Rough figures, taken from calculations and perturbed at random

crystal; space group; case; functional; remark; (+/0) level relative to the valence band maximum [eV]
α-Al2O3; R-3c; Ge on Al's site next to a vacancy of O; approximate HSE06 hybrid DFT; Ge_Al–v_O can rearrange into a lower defect; 5.67